At the ML-r2SCAN+rVV10 level, CuAl2SiBS7 in P31, #144 (at a temperature of 300 K) shows a phonon frequency below which 50% of the heat is carried of 44.0 cm-1.
At the ML-DFT (r2SCAN) level, Na3Ca3AlAs4 in P63mc (at 300 K) shows a phonon frequency below which 50% of the heat is carried of 38.4 cm-1.
At the ML-DFT (r2SCAN) level, Ba2Ca(BSe3)2 in R-3m, #166 (at a temperature of 300 K) shows a phonon frequency below which 50% of the heat is carried of 36.9 cm-1.
At the ML-DFT (r2SCAN) level, Rb4AgAu3Se16 in C2/c, #15 (at a temperature of 300 K) shows a phonon frequency below which 50% of the heat is carried of 17.9 cm-1.
According to ML-DFT (r2SCAN), Ta3Fe4AsO16 in I41md (at 300 K) has a phonon frequency below which 50% of the heat is carried of 65.4 cm-1.
According to ML-DFT (r2SCAN), HgZnS2 in I-42d, #122 (at a temperature of 300 K) has a phonon frequency below which 50% of the heat is carried of 30.3 cm-1.
According to ML-DFT (r2SCAN), CaBr2·2H2O in Pbcn, #60 (at a temperature of 300 K) has a phonon frequency below which 50% of the heat is carried of 39.3 cm-1.
At the ML-DFT (r2SCAN) level, johachidolite (CaAlB3O7) (at a temperature of 300 K) shows a phonon frequency below which 50% of the heat is carried of 137 cm-1.
According to ML-r2SCAN+U, Ni3As4P2O18 in P21, #4 (at a temperature of 300 K) has a phonon frequency below which 50% of the heat is carried of 56.4 cm-1.
According to ML-DFT (r2SCAN), Li25La3Po2Sb6As4 in P21, #4 (at a temperature of 300 K) has a phonon frequency below which 50% of the heat is carried of 33.8 cm-1.
According to ML-DFT (r2SCAN), K3NpO4(OH)2·2H2O in P21/c, #14 (at a temperature of 300 K) has a phonon frequency below which 50% of the heat is carried of 37.9 cm-1.
According to ML-DFT (r2SCAN), RaSeO4 in I41/a (at 300 K) has a phonon frequency below which 50% of the heat is carried of 37.6 cm-1.